## ordered CuGa0.5In0.5TeSe in C2, monoclinic
ML-r²SCAN results
mean lattice thermal conductivity with one isotope of each element at 300 K by the Boltzmann equation in r2SCAN: 6.2 W/(m K)

## P63/mmc Hf2S(10-10) on Fm-3m CaO(100)
ML-r2SCAN+rVV10 with HSE06 band edges results
remark: this method failed a lab check
electron barrier: 1.88 eV

## lithium plutonium sulfide LiPu2S8 in C2, monoclinic
ML-r2SCAN+U results
bulk modulus: 30.9 GPa

## K3Sc3Po2Se4 in C2/m, monoclinic
ML-r²SCAN results
electronic permittivity by r2SCAN: 6.86